Estimated by a model fitted to DFT

Y3Al5O12, interstitial Ge [+4], garnet by surrogate r2SCAN -> rate-limiting migration barrier 1.4 eV
YF3 (space group Pnma), Ga_F bound to a nearest-neighbour F vacancy carrying total charge -1, orthorhombic by estimated r2SCAN -> migration energy 1.86 eV
θ-Al2O3, interstitial Mn atom with charge +3 by estimated r2SCAN -> energy barrier for diffusion (excluding formation) 0.97 eV
CaF2 (space group Fm-3m), Au_i(+1), fluorite-type by ML-predicted HSE06 -> rate-limiting migration barrier 1.31 eV
β-Ga2O3, N_O-V_O pair [+3] by estimated HSE06 -> migration barrier 2.01 eV
diamond, Al in interstitial configuration with charge -1 by ML-estimated HSE06 -> migration energy 3.59 eV
Si (space group Fd-3m), interstitially diffusing La, q = +1, diamond-cubic by ML-predicted r2SCAN -> migration barrier 1.5 eV
AlAs, O atom at an interstitial site with charge 0, zinc-blende by ML-predicted r2SCAN -> migration barrier 1.97 eV
Ge (space group Fd-3m), Hf migration by the interstitial mechanism, diamond-cubic, charge +1 by ML-estimated HSE06 -> diffusion barrier 1.89 eV
SiGe (space group F-43m), Ag migration by the interstitial mechanism, ordered zinc-blende, charge 0 by ML-predicted r2SCAN -> migration enthalpy 0.45 eV
GaAs (space group F-43m), F_i [+1], zinc-blende by surrogate r2SCAN -> migration energy 1.33 eV
3C-SiC, P interstitial, q = +5 by surrogate r2SCAN -> migration barrier 4.04 eV
BN (space group F-43m), Cl migration by the vacancy mechanism, zinc-blende, on N's site, paired with a vacancy of N, charge +3 by ML-estimated HSE06 -> migration energy 6.03 eV
TiO2 (space group I41/amd), Ni in interstitial configuration carrying total charge +4, anatase by surrogate r2SCAN -> long-range migration barrier 1.13 eV
ZnO, mobile interstitial Mo with charge +1, wurtzite by ML-HSE06 -> kinetic barrier to long-range diffusion 1.06 eV